Surrogate-model predictions

Formula & Space group & Case & Method & Remark & Result \\
\hline
germanium & - & complex formed by a substitutional platinum dopant and a potassium interstitial defect (Pt$_{Ge}$–K$_{i}$) & ML-estimated HSE & - & association energy (Pt$_{Ge}$ (q = -2) + K$_{i}$ (q = +1) ⇌ (Pt$_{Ge}$–K$_{i}$) (q = -1), > 0 is attractive) 0.74 eV \\
c-boron arsenide & - & complex formed by a beryllium-for-boron substitution and an iron-for-boron substitution (Be$_{B}$–Fe$_{B}$) & ML-estimated HSE & - & association energy (Be$_{B}$ (q = -1) + Fe$_{B}$ (q = +1) ⇌ (Be$_{B}$–Fe$_{B}$) (q = 0), > 0 is attractive) 0.53 eV \\
monoclinic hafnium oxide & #14 & complex formed by an iron-for-hafnium substitution and a lutetium-for-hafnium substitution (Fe$_{Hf}$–Lu$_{Hf}$) & ML-predicted HSE & shallow levels aren't counted & (−/2−) charge transition level above the VBM 1.44 eV \\
α-Al2O3 & R-3c & Be on Al's site next to Si on Al's site & ML-estimated HSE & - & association energy (Be$_{Al}$ (q = -1) + Si$_{Al}$ (q = -1) ⇌ (Be$_{Al}$–Si$_{Al}$) (q = -2), > 0 is attractive) 0.02 eV \\
silicon & - & complex formed by a substitutional silver dopant and a substitutional antimony dopant (Ag$_{Si}$–Sb$_{Si}$) & ML-estimated HSE & - & association energy (neutral pair from neutral constituents, > 0 is attractive) 1.12 eV \\
HfSiO4 & I41/amd & As on Si's site next to K on Hf's site & ML-HSE & - & association energy (As$_{Si}$ (q = +1) + K$_{Hf}$ (q = +1) ⇌ (As$_{Si}$–K$_{Hf}$) (q = +2), > 0 is attractive) -0.06 eV \\
aluminum nitride & - & complex formed by a germanium-for-aluminum substitution and an iodine-for-nitrogen substitution (Ge$_{Al}$–I$_{N}$) & ML-HSE & - & association energy (Ge$_{Al}$ (q = -1) + I$_{N}$ (q = 0) ⇌ (Ge$_{Al}$–I$_{N}$) (q = -1), > 0 is attractive) 1.35 eV \\
α-quartz silica & #154 & complex formed by a rhenium-for-silicon substitution and a lithium interstitial defect (Re$_{Si}$–Li$_{i}$) & ML-HSE & - & association energy (Re$_{Si}$ (q = +2) + Li$_{i}$ (q = +1) ⇌ (Re$_{Si}$–Li$_{i}$) (q = +3), > 0 is attractive) -1.42 eV \\
sinoite (disilicon dinitride oxide) & - & complex formed by a manganese-for-silicon substitution and a phosphorus-for-silicon substitution (Mn$_{Si}$–P$_{Si}$) & estimated HSE & shallow levels aren't counted & (+/0) charge transition level above the VBM 1.76 eV \\
indium phosphide & - & complex formed by a lithium-for-indium substitution and a sodium-for-indium substitution (Li$_{In}$–Na$_{In}$) & surrogate HSE & - & association energy (Li$_{In}$ (q = -1) + Na$_{In}$ (q = -1) ⇌ (Li$_{In}$–Na$_{In}$) (q = -2), > 0 is attractive) 0.37 eV \\
rutile germanium dioxide & - & complex formed by a carbon-for-oxygen substitution and a nickel-for-germanium substitution (C$_{O}$–Ni$_{Ge}$) & ML-predicted HSE & - & association energy (C$_{O}$ (q = +4) + Ni$_{Ge}$ (q = -1) ⇌ (C$_{O}$–Ni$_{Ge}$) (q = +3), > 0 is attractive) 3.98 eV \\
beta-Si3N4 & P63/m & C on N's site next to Mg on Si's site & surrogate HSE & - & association energy (C$_{N}$ (q = +1) + Mg$_{Si}$ (q = 0) + h⁺ ⇌ (C$_{N}$–Mg$_{Si}$) (q = +2), > 0 is attractive) 2.73 eV \\
gallium antimonide & - & complex formed by a beryllium-for-gallium substitution and a manganese interstitial defect (Be$_{Ga}$–Mn$_{i}$) & estimated HSE & - & association energy (neutral pair from neutral constituents, > 0 is attractive) 0.94 eV \\
ZrO2 & P21/c & Hf migration by the interstitial mechanism, monoclinic, charge 0 & ML-r²SCAN & - & migration barrier 2.45 eV \\
zincblende Si$_{0.5}$Ge$_{0.5}$ & - & complex formed by an indium-for-germanium substitution and a vanadium-for-silicon substitution, ordered mixed crystal & ML-estimated HSE & shallow levels aren't counted & (0/−) charge transition level above the VBM 0.6 eV \\
gallium phosphide & - & complex formed by an iron-for-gallium substitution and a silicon-for-phosphorus substitution (Fe$_{Ga}$–Si$_{P}$) & ML-HSE & - & association energy (Fe$_{Ga}$ (q = -1) + Si$_{P}$ (q = -1) ⇌ (Fe$_{Ga}$–Si$_{P}$) (q = -2), > 0 is attractive) -0.49 eV \\
ordered Hf$_{0.5}$Zr$_{0.5}$O$_{2}$ & #7 & complex formed by a tantalum-for-hafnium substitution and a titanium-for-hafnium substitution (Ta$_{Hf}$–Ti$_{Hf}$), ordered mixed crystal & ML-HSE & shallow levels aren't counted & (2−/4−) charge transition level above the VBM 5.28 eV \\
4H-silicon carbide & - & Ta$_{i}$ diffusion, q=+3 & ML-HSE & - & migration barrier 2.29 eV \\
MgO & Fm-3m & Ti on Mg's site next to interstitial Cu & surrogate HSE & shallow levels aren't counted & (4+/3+) charge transition level above the VBM 1.57 eV \\
2H-MoS2 & P63/mmc & Hf on Mo's site next to Ti on Mo's site & ML-predicted HSE & shallow levels aren't counted & (0/−) charge transition level above the VBM 0.04 eV \\
wurtzite BeO & P63mc & C on Be's site next to interstitial Be & ML-HSE & - & association energy (C$_{Be}$ (q = -2) + Be$_{i}$ (q = 0) ⇌ (C$_{Be}$–Be$_{i}$) (q = -2), > 0 is attractive) 5.83 eV \\
beta-gallium oxide & - & complex formed by a selenium-for-oxygen substitution and a zinc-for-gallium substitution (Se$_{O}$–Zn$_{Ga}$) & estimated HSE & - & association energy (Se$_{O}$ (q = +4) + Zn$_{Ga}$ (q = +1) ⇌ (Se$_{O}$–Zn$_{Ga}$) (q = +5), > 0 is attractive) 2.87 eV \\
zinc oxide & - & complex formed by a silver-for-zinc substitution and a carbon-for-oxygen substitution (Ag$_{Zn}$–C$_{O}$) & surrogate HSE & - & association energy (E$_{F}$ at the VBM, > 0 is attractive) 2.93 eV \\
gallium arsenide & - & Hf$_{i}$ diffusion, q=+2 & ML-estimated r²SCAN & - & migration barrier 1.78 eV \\
bixbyite yttrium oxide & - & diffusion of yttrium-site niobium via yttrium vacancies, q=-1 & ML-r²SCAN & - & migration barrier 3.34 eV \\
garnet YAG & - & Zr$_{i}$ diffusion, q=+2 & ML-estimated HSE & - & migration barrier 1.35 eV \\
gallium nitride & - & complex formed by an indium-for-gallium substitution and a missing gallium atom (In$_{Ga}$–v$_{Ga}$) & ML-predicted HSE & - & association energy (In$_{Ga}$ (q = 0) + v$_{Ga}$ (q = 0) ⇌ (In$_{Ga}$–v$_{Ga}$) (q = 0), > 0 is attractive) 0.11 eV \\
bixbyite indium oxide & - & complex formed by a manganese interstitial defect and a nitrogen interstitial defect (Mn$_{i}$–N$_{i}$) & surrogate HSE & shallow levels aren't counted & (+/0) charge transition level above the VBM 2.26 eV \\
rutile tin dioxide & - & complex formed by a nitrogen-for-oxygen substitution and a nickel-for-tin substitution (N$_{O}$–Ni$_{Sn}$) & surrogate HSE & - & association energy (N$_{O}$ (q = 0) + Ni$_{Sn}$ (q = -2) ⇌ (N$_{O}$–Ni$_{Sn}$) (q = -2), > 0 is attractive) 0.26 eV \\
IGZO & #10 & complex formed by an aluminum-for-indium substitution and a missing indium atom (Al$_{In}$–v$_{In}$), ordered mixed crystal & ML-predicted HSE & - & association energy (E$_{F}$ at the VBM, > 0 is attractive) 0.84 eV \\
A-type lanthanum oxide & - & complex formed by a lithium-for-lanthanum substitution and a lithium-for-lanthanum substitution (Li$_{La}$–Li$_{La}$) & ML-HSE & - & association energy (Li$_{La}$ (q = -2) + Li$_{La}$ (q = -2) ⇌ (Li$_{La}$–Li$_{La}$) (q = -4), > 0 is attractive) -0.29 eV \\
aluminum arsenide & - & complex formed by a titanium-for-aluminum substitution and a carbon interstitial defect (Ti$_{Al}$–C$_{i}$) & ML-estimated HSE & - & association energy (E$_{F}$ at midgap, > 0 is attractive) 0.82 eV \\